All values below are estimates from a machine-learned model of what the named method would give, not calculations or measurements. Some random noise has been added.

With the ML-estimated HSE06 functional, the binding energy (separated minus paired, all defects neutral) for substitutional F on the Si site and one Li atom in place of a host Si atom on neighbouring sites in SiGe, ordered as zinc blende (the real alloy is random) works out to 1.59 eV.
For an overlayer of Sn(100) on YF3(010) (β-YF3 structure) with an amount of Cl equivalent to 0.92 ML at the buried interface (remark: not checked against measurements), the relaxed work of separation at the ML-estimated r2SCAN level of theory is 0.1 J/m2.
The ML-estimated r2SCAN number for the interfacial work of separation of a layer of Cr(110) on a substrate of Si3N4(10-10) (β-silicon nitride structure) with Zr at 2/3 monolayer coverage sandwiched between them (remark: not checked against measurements) is 3.1 J/m².
With exchange and correlation described by ML-estimated HSE06, the binding energy for the nearest-neighbour pair of an extra C atom between lattice sites and a single Mo interstitial in zinc-blende GaSb (remark: all defects neutral) is about 2.6 eV.
Based on ML-estimated HSE06, the binding energy for the nearest-neighbour pair of one Ni atom in place of a host Y atom and the Bi-on-O substitution in bixbyite Y2O3 (remark: all defects neutral) is estimated at 3.96 eV.
